Calculated results with some random noise added

bixbyite In$_{2}$O$_{3}$, O$_{i}$–Sn$_{In}$ by approximate hybrid DFT (HSE06) -> binding energy (positive if they attract) (Sn_In(+1) + O_i(+1) → Sn_In–O_i(+2)) -0.63 eV
wurtzite AlN [No. 186], Zr$_{Al}$–Ge$_{Al}$ by approximate hybrid DFT (HSE06) -> binding energy (positive if they attract) (Ge_Al(-1) + Zr_Al(0) → Ge_Al–Zr_Al(-1)) 1.36 eV